ML estimates.

[ML-DFT-r2SCAN] (100)-oriented Sc2Ti2O7 surface (C2/m): estimated gap at face = 3.53 eV
[ML-DFT-r2SCAN] (201)-oriented Na2CuF4 surface (Cmmm): estimated gap at face = 1.44 eV
[ML-DFT-r2SCAN] HgScErS4 (Imma), (121) surface (remark: 4f levels left out): estimated gap at face = 0.83 eV
[ML-DFT-r2SCAN] (0001)-oriented K4BaSb2 surface (R-3m): estimated gap at face = 0.99 eV
[ML-r²SCAN+U] (001)-oriented beta-nickel(II) oxalate surface: estimated gap at face = 3.51 eV
[ML-r²SCAN+U] RbFeV2O7 (P-1), (001) surface: estimated gap at face = 2.50 eV
[ML-r²SCAN+rVV10] (10-1)-oriented MgSe4 surface (C2/c): estimated gap at face = 0.91 eV
[ML-DFT-r2SCAN] Ca2SrAlO6 (C2/m), (130) surface: estimated gap at face = 0.84 eV
[ML-r²SCAN+rVV10] (20-1)-oriented Ca2Sb2O2Se3 surface (C2/m): estimated gap at face = 0.50 eV
[ML-DFT-r2SCAN] (10-10)-oriented LaPdSbO6 surface (P-31c): estimated gap at face = 0.87 eV
[ML-DFT-r2SCAN] (103)-oriented SrAg2TiS4 surface (I-42m): estimated gap at face = 0.78 eV
[ML-r²SCAN+U] (010)-oriented FeReF6 surface (P-1): estimated gap at face = 1.52 eV
[ML-r²SCAN+rVV10] (110)-oriented ordered SrSe0.2Te0.8 surface (C2/m): estimated gap at face = 1.93 eV
[ML-r²SCAN+rVV10] (-112)-oriented KLa2BeAl2CuS8 surface (P1): estimated gap at face = 1.79 eV
[ML-DFT-r2SCAN] (010)-oriented MgZn2Se3 surface (Cc): estimated gap at face = 2.32 eV
[ML-r²SCAN+rVV10] (001)-oriented ordered Mg0.4Zn0.6Se surface (I-4m2): estimated gap at face = 2.27 eV
[ML-DFT-r2SCAN] SeOF2 (selenium oxydifluoride) (P21), (001)-oriented surface: estimated gap at face = 5.16 eV
[ML-DFT-r2SCAN] (10-2)-oriented CaHfGeO5 surface (P-1): estimated gap at face = 3.58 eV
[ML-DFT-r2SCAN] (100)-oriented Ba3Ge4P6 surface (P21/m): estimated gap at face = 0.61 eV
[ML-DFT-r2SCAN] (010)-oriented SrHf(PO4)2 surface (C2/m): estimated gap at face = 4.86 eV
[ML-r²SCAN+rVV10] LiPb2I5 (I4/mcm), (101) surface: estimated gap at face = 2.44 eV
[ML-r²SCAN+rVV10] (112)-oriented FrNa3Hg3As5S13 surface (Cmce): estimated gap at face = 1.32 eV
[ML-DFT-r2SCAN] (110)-oriented Cu2TiO4 surface (I4/mmm): estimated gap at face = 0.55 eV
[ML-r²SCAN+rVV10] ZnTc6O18 (R-3), (01-12) surface: estimated gap at face = 0.76 eV